In place of calculations or measurements, all entries below give a machine-learned model's estimate of what the named method would yield. Some random noise has been added.

The ML-estimated HSE06 data give the binding energy (cost of moving the two defects far apart, all species neutral) for the nearest-neighbour configuration of Te at a site normally held by S and the Pt interstitial in bulk 2H-MoS2 as 0.08 eV.
The table lists the ML-estimated HSE06 binding energy (separated minus paired, all defects neutral) for SiGe (F-43m) with W at a site normally held by Si sitting right next to C at a site normally held by Si as 0.7 eV.
Using ML-estimated HSE06, we find that the binding energy (cost of moving the two defects far apart, all species neutral) for the first-neighbour pair formed by substitutional Cr and S at an interstitial site in Ge (Fd-3m) is 1.22 eV.
The short answer is that the ML-estimated r2SCAN segregation energy (dopant energy at the best interface site minus that inside the semiconductor) for N substituting for Si at the interface of Cu3Se2 on Si(110) (remark: an idealized interface) is -2.9 eV.
According to ML-estimated HSE06, the binding energy for the first-neighbour pair formed by the Hf interstitial and a vacant O site in HfO2 (Pca21) (remark: all defects neutral) equals about 0.78 eV.
Density functional theory with ML-estimated HSE06 puts the binding energy (energy released when two neutral defects form a neutral pair) for the F-on-Ge substitution with an extra Hf atom between lattice sites as its nearest neighbour in germanium at about 2.8 eV.
ML-estimated HSE06 | one Pd atom in an interstitial position trapped at the O monovacancy in rutile TiO2 | pair binding energy (neutral charge states, negative if unbound) | 1.60 eV
For the pair binding energy of a single Li interstitial next to interstitial Al in SiGe, ordered as zinc blende (the real alloy is random) (remark: all defects neutral), ML-estimated HSE06 yields 0.3 eV.
Evaluating the segregation energy (final minus initial energy as the dopant leaves the semiconductor interior for the best interface site) for a single Te atom replacing Si at the interface of SiGe(110) with an overlayer of Ti2Pd3 (remark: an idealized interface) with ML-estimated r2SCAN gives -1.78 eV.
Going by ML-estimated HSE06, the pair binding energy (energy of the isolated neutral defects minus that of the neutral pair) for the first-neighbour pair formed by the Bi_As substitutional defect and the Sc interstitial in zinc-blende BAs should be 0.19 eV.
In the ML-estimated HSE06 description of an empty O lattice site with the C-on-O substitution as its nearest neighbour in hexagonal La2O3, the binding energy (drop in energy from two distant neutral defects to one neutral pair) is about 3.32 eV.
For the C4V complex in silicon with a single Cr interstitial attached, the capture energy (drop in energy on adding one neutral interstitial to the neutral cluster) at the ML-estimated HSE06 level of theory is about 2.12 eV.
[ML-estimated HSE06] The binding energy for the first-neighbour pair formed by a single W interstitial and one Co atom in an interstitial position in SiGe (F-43m) (remark: all defects neutral) is 0.9 eV.
Based on ML-estimated HSE06, the defect-pair binding energy for the Mn interstitial adjacent to Ni occupying one Ge site in SiGe, ordered as zinc blende (the real alloy is random) (remark: all defects neutral) is estimated at 1.96 eV.
The ML-estimated r2SCAN prediction for the energy of segregation (dopant at the optimal interface site minus dopant in the semiconductor) of Ga substituting for Si at the interface between Nb (bcc) and Si(110) (remark: an idealized interface) is -1.0 eV.
Within ML-estimated r2SCAN, the relaxed film-substrate work of separation for a film of Fe(110) on NaCl(110) (rock salt structure) with H impurities at 3.0e14 cm⁻² at the interface (remark: not checked against measurements) comes to 0.4 J/m2.
Checked the ML-estimated HSE06 binding energy of the added interstitial for the defect in silicon made by adding an extra Li atom between lattice sites to a monovacancy with three Be substituted in its first shell (remark: all defects neutral) and got 1.8 eV.
ML-estimated HSE06 predicts the defect-defect binding energy for the nearest-neighbour configuration of the Co_i defect and one Mo atom in an interstitial position in SiC (P63mc) (remark: all defects neutral) to be about 2.1 eV.
